1L-MoSe2/HfSiS interface by ML-r2SCAN+rVV10 => unrelaxed work of separation W_sep 0.3 J m⁻²